Ca9TaVCo2Sn7 [Pm, No. 6]
functional: ML-TASK
estimated bandgap: 0.04 eV

Rh3Se8 on GaP(001)
functional: ML-r2SCAN
interface energy per unit area: 0.62 J m-2

Ba2CAsN [Cc, No. 9], 300 K
functional: ML-r2SCAN
monoisotopic lattice thermal conductivity: 1.13 W/m·K

SrCa2Al2N4 [Cc]
functional: ML-r²SCAN+rVV10, quasi-harmonic to first order
r2SCAN-calculated average linear thermal expansivity at T = 300 K: 8.0 ppm/K

GeSiSe4 [I4/m, No. 87]
functional: ML-r2SCAN
r2SCAN-calculated ε_inf: 5.61

La3PSe6 [Cmc21]
functional: ML-r²SCAN+rVV10
formation energy: -1.72 eV per atom

TlGa6Se7S3 [R3m, No. 160]
functional: ML-r²SCAN+rVV10
hole effective mass m_p*: 3.21 m0

Fm-3m CaS(100) on P4/mmm CuAu(001)
functional: ML-r²SCAN+rVV10
remark: this method failed a lab check
separation work: 1.38 J m-2

a-Si0.71Te0.29O1.48N0.35
functional: ML-r²SCAN with HSE06's shift
remark: a learned potential made the glass; this method failed a lab check
estimated Tauc gap: 3.68 eV

InP0.8125As0.1875/In0.75Ga0.25As0.625P0.375 interface, (110) orientation, at the in-plane lattice constant of InP0.125Sb0.875
functional: ML-HSE06 with spin–orbit coupling
remark: this method failed a lab check
valence-band offset (InAs0.1875P0.8125 minus In0.75Ga0.25As0.625P0.375): -0.18 eV

Pb (111) bonded to Sr-ended orthorhombic perovskite-structured SrSnO3 (010)
functional: ML-r²SCAN+rVV10 with HSE06 band edges
electron injection barrier: 0.58 eV

niobium chromium gallium carbide NbCr3Ga2C2 [P3m1, No. 156]
functional: ML-r2SCAN
Drude plasma energy ħΩ_p: 2.31 eV

Co2HgSnTe2Se2 [C2], (100) surface
functional: ML-r²SCAN+rVV10
ionization potential (IP): 4.91 eV

iron scandium oxide Fe5Sc3O12 [Cc, No. 9]
functional: ML-r²SCAN+U
remark: without LO-TO splitting
highest-frequency Γ mode without LO–TO splitting: 703 cm⁻¹

YRh2–F-terminated diamond (110) interface
functional: ML-r²SCAN with HSE06 band edges
remark: this method failed a lab check
electron injection barrier: 0.80 eV

a-HfO2-SiO2-Nb2O5 (30.4 mol% SiO2 and 8.7 mol% Nb2O5, balance HfO2)
functional: ML-r²SCAN with HSE06's shift
remark: a learned potential made the glass; this method failed a lab check
estimated Tauc gap: 4.54 eV

DyAsSe [Pnma, No. 62]
functional: ML-r2SCAN
K_0: 81 GPa

K2Cs(NH2)3 [P42/m, No. 84]
functional: ML-r2SCAN
static dielectric constant κ: 11.4

calcium zinc tin oxide Ca6ZnSnO8 [P4/mmm, No. 123]
functional: ML-r²SCAN+U
modulus of rigidity: 67 GPa

amorphous Al2O3/SiO2-doped MgO (14.9 mol% Al2O3 and 8 mol% SiO2)
functional: ML-r²SCAN+rVV10
remark: a learned potential made the glass
ΔE_f: -3.01 eV per atom

Ti5Ge3–diamond (001) interface
functional: ML-r²SCAN with HSE06 band edges
remark: this method failed a lab check
electron injection barrier: 3.84 eV

strontium bismuth nickel selenide SrBi2NiSe5 [C2/m, No. 12], Se hopping between interstitial positions, path: the easiest
functional: ML-r²SCAN+rVV10 on a learned potential's paths
E_m: 0.49 eV

Nb3Sb on 4H-SiC(0001)
functional: ML-r2SCAN
interface energy per unit area: 1.84 J m-2

crystalline Mo3VN4/HfO2
functional: ML-r2SCAN
remark: a learned potential made the glass
unrelaxed work of separation: 2.03 J m-2